ML estimates for possibly hypothetical materials (not first-principles results).

| Formula | Space group | Case | Method | Remark | Result |
|---|---|---|---|---|---|
| (PbO)₀.₈₈₉(B₂O₃)₀.₁₁₁ glass | - | - | ML-r²SCAN with HSE06's shift | a learned potential made the glass; this method failed a lab check | estimated Tauc bandgap E_g 2.9 eV |
| Br6 Ca1 Rb1 Sc1 | P3̄1c, no. 163 | - | ML-r²SCAN+rVV10 | - | m_h* 6 m_0 |
| BaMo on amorphous HfO2 | - | - | ML-r²SCAN | a learned potential made the glass | unrelaxed work of separation 2.3 J m-2 |
| Cu4 Hg1 Sn1(111) surface | F4̄3m, no. 216 | - | ML-r²SCAN | - | work function φ 4.6 eV |
| Fe₃Ir/a-ZrO₂ interface | - | - | ML-r²SCAN | a learned potential made the glass; this method failed a lab check | EWF 4.4 eV |
| junction between AlAs₁₋ₓPₓ (x = 0.375) and ZnS₁₋ₓTeₓ (x = 0.5), strained to MgS₀.₆₈₇₅Se₀.₃₁₂₅ (110) | - | - | ML-HSE06 + SOC | this method failed a lab check | valence band offset (AlAs₀.₆₂₅P₀.₃₇₅ relative to ZnS₀.₅Te₀.₅) 0.0 eV |
| (SiO₂)₀.₆₃(La₂O₃)₀.₂₄(Sc₂O₃)₀.₁₃ glass | - | - | an ML model of a learned potential | - | density ρ 4.2 g/cm3 |
| Ga₈Ge₁₀As₃₇S₄₅ glass | - | - | an ML model of a learned potential | - | density ρ 3.5 g/cm3 |
| (SiO₂)₀.₅₇(ZrO₂)₀.₄₃ glass | - | - | ML-r²SCAN+rVV10 | a learned potential made the glass | formation energy per atom -3.2 eV per atom |
| Al1 As3 Mn3 | C222₁, no. 20 | Bi_Mn | ML-HSE06 | further charges may be stable | trap level E_t − E_v (0/-1) 1.0 eV |
| YTiS2 | P4/nmm | (111) surface | ML-r²SCAN | - | surface energy γ 0.9 J m-2 |
| In1 N1 Sc2 Zr1 | P4/mmm, no. 123 | - | ML-r²SCAN | - | E_f -1.2 eV per atom |
| Ta2Nb6W | P-1 | - | ML-r²SCAN | - | Drude plasma energy ħΩ_p 6.5 eV |
| Cu4 Se3 Tl1(103) surface | P4/mmm, no. 123 | - | ML-r²SCAN | - | work function φ 4.8 eV |
| ordered As₂Se₂.₆₂₅S₀.₃₇₅ | P1̄, no. 2 | neutral V_S, S-rich | ML-r²SCAN+rVV10 | - | energy of formation 1.1 eV |
| Au solute in Cu at 900 K | - | - | ML-r²SCAN | - | GB segregation free energy -0.3 eV |